Mg4CaO5 (I4/m), oxygen self-interstitial (O_i), at the chemical potential limit most favorable to the defect; ML-r2SCAN with HSE06 band edges (remark: further charges may be stable); formation energy with Fermi level at valence band top (charge 0): 2.73 eV